These calculated values have been blurred a little, so none is exact

At the approximate r2SCAN level, F migration by the interstitial mechanism in SrTiO3 (I4/mcm) (tetragonal, charge +1) (remark: r2SCAN's barrier changed by +0.56 eV from the smaller supercell to the larger, so it may not be converged in the cell's size; At the highest saddle the closed shell isn't the lowest electronic state) shows an E_mig for 3D diffusion of 2.6 eV.

At the approximate r2SCAN level, Ni migration by the interstitial mechanism in Ga2O3 (C2/m) (β-phase, charge +2, unpaired electrons: 2) shows a migration energy (Em) parallel to [0 1 0] of 0.28 eV.

According to approximate r2SCAN, As migration by the interstitial mechanism in TiO2 (I41/amd) (anatase, charge +5) has an E_mig for 3D diffusion of 1.57 eV.

At the approximate HSE06 level, diffusion of the Li_Cd-V_Cd complex in cadmium telluride (F-43m, #216) (zinc-blende, 3- charge state) (remark: The guest and the vacancy have formal charges of one sign, so they may repel, and be kept together only by the definition) shows an E_mig for 3D diffusion of 0.53 eV.

At the approximate r2SCAN level, diffusion of the P_As-V_As complex in boron arsenide (F-43m, #216) (zinc-blende, 1+ charge state) (remark: r2SCAN's barrier changed by +0.53 eV from the smaller supercell to the larger, so it may not be converged in the cell's size; The final single points moved r2SCAN's barrier by -0.16 eV, so it depends on the k-points, or on which electronic state a run finds; In r2SCAN the search met a form with two or more host atoms on other elements' sites, 4.3 eV under the path's top; In r2SCAN a state with 2 unpaired electrons is lower at the lowest form or the saddle, and no path was calculated in it) shows an E_mig for 3D diffusion of 5.37 eV.

According to approximate HSE06, diffusion of interstitial As in germanium (Fd-3m, #227) (diamond-cubic, neutral charge state, unpaired electrons: 1) has an E_mig for 3D diffusion of 0.22 eV.

At the approximate HSE06 level, diffusion of interstitial Fe in zinc oxide (P63mc, #186) (wurtzite, 3+ charge state, unpaired electrons: 5) (remark: In r2SCAN a form with the displaced host atom further from the guest, or the host further rearranged, lies up to 0.3 eV below the lowest compact form) shows a migration energy in the (0 0 1) plane of 1.39 eV.

According to approximate r2SCAN, N migration by the interstitial mechanism in SnO2 (P42/mnm) (rutile, charge +3) has a migration energy (Em) parallel to [0 0 1] of 0.63 eV.

According to approximate r2SCAN, Si migration by the interstitial mechanism in YF3 (Pnma) (orthorhombic, charge 0) has a migration energy (Em) parallel to [0 1 0] of 0.61 eV.

At the approximate r2SCAN level, diffusion of interstitial Co in aluminum nitride (P63mc, #186) (wurtzite, neutral charge state, unpaired electrons: 1) (remark: The lowest form's or the saddle's largest moves, in the smaller cell and then in HSE06, add up to over 0.8 Å, so HSE06's value is less sure) shows a migration energy in the (0 0 1) plane of 0.83 eV.

According to approximate HSE06, diffusion of interstitial Mn in carbon (Fd-3m, #227) (diamond-cubic, 1+ charge state) has an E_mig for 3D diffusion of 2.02 eV.

According to approximate r2SCAN, diffusion of interstitial Mg in yttrium oxyfluoride (R-3m, #166) (rhombohedral, 2+ charge state) (remark: The lowest form's or the saddle's largest moves, in the smaller cell and then in HSE06, add up to over 0.8 Å, so HSE06's value is less sure) has an E_mig for 3D diffusion of 3.09 eV.

According to approximate r2SCAN, diffusion of interstitial Cl in indium(III) oxide (Ia-3, #206) (bixbyite, 1+ charge state) has an E_mig for 3D diffusion of 1.36 eV.

At the approximate r2SCAN level, W migration by the interstitial mechanism in GaSb (F-43m) (zinc-blende, charge 0) (remark: At the highest saddle the closed shell isn't the lowest electronic state; If the spin changes on the way, to 2 unpaired electrons, the barrier in r2SCAN in the smaller cell could be as low as 1.24 eV; In r2SCAN, in the smaller cell, this record's own spin lies at only 1.50 eV at the highest saddle of the path with 2 unpaired electrons; If the spin changes on the way, to 4 unpaired electrons, the barrier in HSE06 could be as low as 1.10 eV) shows an E_mig for 3D diffusion of 1.9 eV.

According to approximate r2SCAN, diffusion of interstitial P in calcium fluoride (Fm-3m, #225) (fluorite-type, 1- charge state) has a migration energy in the (1 1 1) plane of 0.24 eV.

At the approximate HSE06 level, diffusion of interstitial vanadium in disilicon dinitride oxide (Cmc21, #36) (orthorhombic, 2+ charge state, unpaired electrons: 3) shows a migration energy (Em) parallel to [0 0 1] of 1.21 eV.

At the approximate r2SCAN level, diffusion of interstitial La in germania (P3121, #152) (α-quartz, 3+ charge state) shows a migration energy (Em) parallel to [0 0 1] of 0.3 eV.

At the approximate r2SCAN level, diffusion of interstitial Cl in boron nitride (F-43m, #216) (zinc-blende, 1- charge state) (remark: The final single points moved r2SCAN's barrier by +0.13 eV, so it depends on the k-points, or on which electronic state a run finds; At the highest saddle the closed shell isn't the lowest electronic state; If the spin changes on the way, to 2 unpaired electrons, the barrier in r2SCAN in the smaller cell could be as low as 2.69 eV) shows an E_mig for 3D diffusion of 2.71 eV.

At the approximate HSE06 level, diffusion of the Hf_Zr-V_Zr complex in zirconium dioxide (P21/c, #14) (monoclinic, 4- charge state) shows a migration energy (Em) parallel to [0 0 1] of 3.09 eV.

According to approximate r2SCAN, diffusion of the Al_Si-V_Si complex in silicon (Fd-3m, #227) (diamond-cubic, neutral charge state, unpaired electrons: 1) has an E_mig for 3D diffusion of 1.6 eV.

According to approximate HSE06, diffusion of interstitial Br in SiGe (F-43m, #216) (ordered zinc-blende, 1+ charge state) (remark: At the highest saddle the closed shell isn't the lowest electronic state) has an E_mig for 3D diffusion of 2.02 eV.

At the approximate r2SCAN level, diffusion of interstitial Ge in silicon carbide (F-43m, #216) (3C, 4+ charge state) shows an E_mig for 3D diffusion of 4.41 eV.

At the approximate r2SCAN level, diffusion of the Si_Al-V_Al complex in aluminum arsenide (F-43m, #216) (zinc-blende, 2- charge state) shows an E_mig for 3D diffusion of 2.34 eV.

According to approximate r2SCAN, diffusion of the As_N-V_N complex in gallium nitride (P63mc, #186) (wurtzite, 1+ charge state) has an E_mig for 3D diffusion of 4.12 eV.